Approximate values from a learned model for real and hypothetical materials:

ML-r²SCAN gives amorphous SiO2/HfO2 with an oxide layer of 75% Yb and 25% Li (remark: a learned potential made the glass; this method failed a lab check; the HfO2 is largely crystalline) a threshold shift of -0.505 V.

ML-r²SCAN predicts that Zn3PtSc3Si2 (P-62m, hexagonal) has a plasma frequency of 2.90 eV.